ML-r2SCAN on a learned potential's paths predicts that La migration by the interstitial mechanism in La3AlMg2 [Pnma] (path: the easiest) has an E_mig of 0.31 eV.
ML-r²SCAN predicts that Ca17Ge3Sb28IrPt21 [P2/c] has a bulk modulus B of 86 GPa.
ML-r2SCAN and r2SCAN+rVV10 gives HgO (mercury oxide) [P3121] a static k value of 11.2.
ML-r2SCAN+rVV10 predicts that amorphous La0.35Hf0.35Zr0.3O1.82 (remark: a learned potential made the glass) has a formation energy relative to the pure elements of -3.74 eV per atom.
ML-r²SCAN gives Mo9ZnTi2 (210) [Pm-3n] a γ_surf of 2.96 J m⁻².
ML-r2SCAN+rVV10 gives YGa3N20O56 (100) [P-1] a γ_surf of 0.21 J m⁻².
ML-r²SCAN predicts that ScZn2Zr2 [Cmmm] has a shear modulus G of 44.3 GPa.
ML-r2SCAN+rVV10 predicts that the Ti(11-20)/monolayer MoSSe (S side down) contact has an unrelaxed separation energy per unit area of 5.00 J m⁻².
an ML model of a dielectric-dependent hybrid + SOC predicts that the PbZrxTi1−xO3 (x = 0.25)–NaTaxSb1−xO3 (x = 0.5) heterointerface, coherently strained to (001)-oriented SrTiO3 (remark: this method failed a lab check) has an Ec(NaTa0.5Sb0.5O3) - Ec(PbZr0.25Ti0.75O3) of 1.13 eV.
ML-r2SCAN+rVV10 predicts that amorphous Hf0.62Zr0.28Al0.1O1.95 (remark: a learned potential made the glass) has a density (d) of 7.88 g/cm^3.
ML-r²SCAN predicts that Sn2Au6Ca (112) [P4/mmm] has a work function of 4.50 eV.
an ML model of a dielectric-dependent hybrid + SOC predicts that the LaAlxSc1−xO3 (x = 0.5)–NaTaO3 heterointerface, coherently strained to (001)-oriented SrTiO3 (remark: this method failed a lab check) has an Ec(NaTaO3) - Ec(LaAl0.5Sc0.5O3) of -2.27 eV.
ML-r²SCAN predicts that Zn4NiO5 [C2] has an estimated band-gap energy of 0.54 eV.
ML-r²SCAN gives CaAl2O3 [C2/m] a ΔHf of -2.84 eV per atom.
ML-r2SCAN+U and HSE06 gives Nd2O3 (neodymia) [C2/m] an optical permittivity ε_opt of 4.12.
ML-r2SCAN+rVV10 predicts that AgKS [Pnma] (remark: without LO-TO splitting) has a highest phonon wavenumber at q = 0 (without LO–TO splitting) of 330 cm^-1.